Estimates, from a fitted model

For each compound: ML-estimated transverse sound velocity [m/s]; ML-estimated total thermal conductivity [W/m·K]; ML-estimated enthalpy of formation [eV/atom]; ML-estimated volume per atom [Å³]; ML-estimated Debye temperature Θ_D [K]
RbAl3Se8O21: 2533 1.85 -1.58 14.3 325
Al₃ZnInSe₇: 2184 1.48 -0.96 25 246
Mg₁.₈₈Sr₀.₁₂Si₀.₇₉Sn₀.₂Sb₀.₀₁ [Fm-3m]: 4124 2.82 -0.27 23 474
Mn₀.₉₇Pb₀.₀₃S: 2537 3.36 -1.00 19.6 300
SiAg9BiTe8: 1228 0.240 -0.14 27 136
Mg3Al2Ge3O12: 4346 4.30 -2.75 9.9 665
CaH₄SeO₆: 2469 1.37 -1.48 10.9 357
MnFe2Sb1.79P0.21: 2401 5.1 -0.14 17.0 279
Fe₆Si₅: 4227 5.9 -0.37 11.4 631
CaIn4Rh3: 2280 25.7 -0.52 19.5 257
Ru0.25Co0.75: 3167 48.1 0.03 11.8 440
Ag4TiS4: 1634 0.437 -0.55 21 193
Rh₄Sb₇Sn₅: 2497 7.0 -0.37 23 253
AlMo₃C₂ [P6₃/mmc]: 3851 16.4 -0.23 12.0 499
GdIO [P4/nmm]: 1842 2.71 -2.95 25 201
Zn0.02Mg1.98Si0.79Sn0.2Sb0.01: 4248 3.65 -0.23 22 500